Approximate values from a learned model for known or invented materials.

When CdBe<sub>15</sub>Si<sub>16</sub>As<sub>32</sub> (I-4, No. 82) is calculated with ML-DFT-r2SCAN, the hole effective mass m<sub>p</sub>* is 0.39 m0.

When TlNiDy<sub>3</sub>Se<sub>7</sub> (P6<sub>3</sub>, No. 173) is calculated with ML-DFT-r2SCAN, the hole effective mass m<sub>p</sub>* is 1.47 m0.

When PbAcLiO<sub>4</sub> (Pmmn, No. 59) is calculated with ML-DFT-r2SCAN, the hole effective mass m<sub>p</sub>* is 2.30 m0.

When Al3In2Ga10P15 (Cmcm) is calculated with ML-HSE06 with spin-orbit coupling where it matters, averaged at 300 K, over all directions, the average effective mass of holes with the HSE06 hybrid functional is 0.63 m0.

We ran ML-DFT-r2SCAN on KCrOsO6 (P312) and found that its hole effective mass m<sub>p</sub>* is 4.5 m0.

We ran ML-DFT-r2SCAN on LaSrSeN (Pmc2<sub>1</sub>, No. 26) and found that its hole effective mass m<sub>p</sub>* is 1.09 m0.

When Hf<sub>3</sub>SmZn<sub>3</sub>O<sub>15</sub>Sb<sub>3</sub> (P6<sub>3</sub>/m, No. 176) is calculated with ML-r2SCAN+U, the hole effective mass m<sub>p</sub>* is 2.90 m0.

When CsP<sub>2</sub>IO<sub>8</sub> (C2/m, No. 12) is calculated with ML-DFT-r2SCAN, the hole effective mass m<sub>p</sub>* is 3.22 m0.

We ran ML-r2SCAN+rVV10 on La2ICl5 (Cmcm) and found that its hole effective mass m<sub>p</sub>* is 1.94 m0.

We ran ML-DFT-r2SCAN on NpTlLi<sub>2</sub>F<sub>8</sub> (I-4m2, No. 119) and found that its hole effective mass m<sub>p</sub>* is 6.5 m0.

We ran ML-DFT-r2SCAN on Cr<sub>2</sub>AcRbO<sub>8</sub> (P-3m1, No. 164) and found that its hole effective mass m<sub>p</sub>* is 4.5 m0.

When Li12Mn12CdPbO28 (C2/c) is calculated with ML-DFT-r2SCAN, the hole effective mass m<sub>p</sub>* is 5.6 m0.

We ran ML-r2SCAN+rVV10 on Cs2TiBr4Cl2 (C2/m) and found that its hole effective mass m<sub>p</sub>* is 1.61 m0.

We ran ML-r2SCAN+U on MoFe<sub>2</sub>O<sub>6</sub> (Pbam, No. 55) and found that its hole effective mass m<sub>p</sub>* is 2.58 m0.

We ran ML-r2SCAN+rVV10 on C<sub>6</sub>H<sub>7</sub>IO<sub>3</sub> (P2<sub>1</sub>, No. 4) and found that its hole effective mass m<sub>p</sub>* is 4.9 m0.

We ran ML-r2SCAN+rVV10 on lithium guanidinate (CH<sub>4</sub>LiN<sub>3</sub>) (P2<sub>1</sub>/c, No. 14) and found that its hole effective mass m<sub>p</sub>* is 4.2 m0.

We ran ML-r2SCAN+rVV10 on BiMg<sub>2</sub>I (I2<sub>1</sub>3, No. 199) and found that its hole effective mass m<sub>p</sub>* is 1.39 m0.

When SiAg<sub>16</sub>Ge<sub>7</sub>F<sub>48</sub> (I4/m, No. 87) is calculated with ML-DFT-r2SCAN, the hole effective mass m<sub>p</sub>* is 26.0 m0.

When K$_{2}$RbCa$_{2}$Mn$_{2}$I$_{6}$Br$_{5}$ (Pnnm) is calculated with ML-r2SCAN+U+rVV10, the hole effective mass m<sub>p</sub>* is 3.6 m0.

When Be3SeSO (P-1) is calculated with ML-r2SCAN+rVV10, the hole effective mass m<sub>p</sub>* is 0.84 m0.

We ran ML-r2SCAN+rVV10 on PaHTeSe (R3m, No. 160) and found that its hole effective mass m<sub>p</sub>* is 1.10 m0.

We ran ML-DFT-r2SCAN on BaGaF5 (C2/c) and found that its hole effective mass m<sub>p</sub>* is 11.2 m0.

We ran ML-r2SCAN+rVV10 on pyrochlore Ta<sub>2</sub>Sn<sub>2</sub>O<sub>7</sub> and found that its hole effective mass m<sub>p</sub>* is 2.89 m0.

When IrIn<sub>2</sub>Al<sub>6</sub>O<sub>11</sub> (P1, No. 1) is calculated with ML-DFT-r2SCAN, the hole effective mass m<sub>p</sub>* is 6.6 m0.

When BiRu<sub>2</sub>Nb<sub>2</sub>As (Pm, No. 6) is calculated with ML-DFT-r2SCAN, the hole effective mass m<sub>p</sub>* is 0.62 m0.

When TmCa<sub>3</sub>N<sub>3</sub> (Cmce, No. 64) is calculated with ML-DFT-r2SCAN, the hole effective mass m<sub>p</sub>* is 1.40 m0.

We ran ML-DFT-r2SCAN on cesium scandium molybdate (CsScMo<sub>2</sub>O<sub>8</sub>) (P-3m1, No. 164) and found that its hole effective mass m<sub>p</sub>* is 3.7 m0.

We ran ML-r2SCAN+U on Sc<sub>2</sub>NiO<sub>4</sub> (P4<sub>1</sub>22, No. 91) and found that its hole effective mass m<sub>p</sub>* is 7.1 m0.

When OsSe<sub>2</sub>Cl<sub>12</sub> (Fdd2, No. 43) is calculated with ML-r2SCAN+rVV10, the hole effective mass m<sub>p</sub>* is 8.9 m0.

When K2TiGeO5 (Cmc21) is calculated with ML-DFT-r2SCAN, the hole effective mass m<sub>p</sub>* is 4.8 m0.

When KSn2(PO4)3 (R-3c) is calculated with ML-DFT-r2SCAN, the hole effective mass m<sub>p</sub>* is 3.04 m0.

When ZrScCuBa<sub>3</sub>O<sub>7</sub> (P2<sub>1</sub>/c, No. 14) is calculated with ML-DFT-r2SCAN, the hole effective mass m<sub>p</sub>* is 6.1 m0.